Estimated by a model fitted to DFT

α-Al2O3, complex of a Be_Al substitution and Mg replacing an Al atom by estimated HSE06 (remark: shallow levels aren't counted) -> ε(-1/-2) − E_V 1.84 eV
4H-SiC, complex of substitutional Zn on the C site and As on the Si sublattice at nearest-neighbour separation by ML-HSE06 (remark: shallow levels aren't counted) -> transition level above valence band (+2/+1) 0.14 eV